Values estimated by a neural network for real and hypothetical materials:

With ML-hybrid DFT (HSE06), we obtain for Lu2O2(CO3) (space group Cmcm) a high-frequency relative permittivity of 3.29. With ML-DFT (r2SCAN), we obtain for a dilute Si solute in Rh (space group Fm-3m) a solution energy relative to the elemental solute of -1.57 eV.